{"compound": "film of Bi(0001) on Ti-terminated Ti5Si3(10−11)", "method": "ML-r2SCAN+rVV10", "remark": "this method failed a lab check", "work of separation (WoS) [J m⁻²]": 1.79}
{"compound": "V12GaZn3", "space_group": "Pmmm", "method": "ML-DFT-r2SCAN", "enthalpy of formation [eV/atom]": -0.07}
{"compound": "La2ZnPdO6", "space_group": "R-3, No. 148", "method": "ML-DFT-HSE06", "predicted energy gap [eV]": 2.87}
{"compound": "Ni3Sb contact to Si(001)", "method": "ML-DFT-r2SCAN", "interfacial energy σ [J m⁻²]": -0.21}